Predictions of a model fitted to DFT for possibly hypothetical materials (not simulated directly).

The (100) surface of Zr3Co3AgSn (F-43m) was studied in ML-r²SCAN, where its surface energy equals 1.9 J/m2.
Within ML-r2SCAN+rVV10, IrTiLiSi(311) surface (F4̄3m, No. 216) is found to have a surface energy of 2.4 J/m2.
The (10-1) surface of BaSr3In4 (Pm) was studied in ML-r²SCAN, where its surface energy equals 0.5 J/m2.
Within ML-r²SCAN, HgSO₄(210) surface (F4̄3m, No. 216) is found to have a surface energy of 0.2 J/m2.
The (12-1) surface of Ti6Fe5Si3 (Pm) was studied in ML-r²SCAN, where its surface energy equals 2.2 J/m2.
Within ML-r²SCAN, La₅As₄(120) surface (I4/m, No. 87) is found to have a surface energy of 0.7 J/m2.
Within ML-r²SCAN, InZnLu(112̄0) surface (P6₃mc, No. 186) is found to have a surface energy of 1.3 J/m2.
Within ML-r²SCAN, Hf₃CN₂(103) surface (Immm, No. 71) is found to have a surface energy of 1.8 J/m2.